Estimates from a network trained on simulations for materials that may not exist (not calculations).

We ran ML-r²SCAN on SrLa7 (Fm-3m, cubic) and found that its lowest volume plasmon energy Ep is 8.7 eV.